Calculated results with some random noise added

* monoclinic ZrO2 (P21/c), V_Zr vacancy: approximate HSE06 (remark: the host may rearrange around v_Zr(0); the host may rearrange around v_Zr(-1); v_Zr can rearrange into a lower defect) 0/-1 level, VBM-referenced 1.81 eV
* 4H-SiC (P63mc), complex of substitutional Ga on the Si site and Ga on the Si sublattice at nearest-neighbour separation: approximate HSE06 charge-conserving binding energy for Ga_Si(-1) + Ga_Si(0) → Ga_Si–Ga_Si(-1) 0.53 eV
* α-Al2O3 (R-3c), complex of Hf in place of one Al atom and N on the O site: approximate HSE06 (remark: Hf_Al–N_O(+4) may not be converged) E(+4/+2) − E_VBM 0.32 eV
* wurtzite GaN, complex of a vacant Ga site and an extra, interstitial H atom: approximate HSE06 0/-1 ionization level above the VBM 1.4 eV